ZrTe2(0001)/Sb2Se3(100) interface by ML-r2SCAN+rVV10 with HSE06 band edges -> valence band offset ΔEv (positive if lower in Sb2Se3) 0.27 eV
KCu3Te2 (space group C2/m, monoclinic), copper-site zinc (Zn_Cu) by ML-r2SCAN with HSE06 band edges (remark: further charges may be stable) -> (0/1-) defect level above the top of the valence band 0.92 eV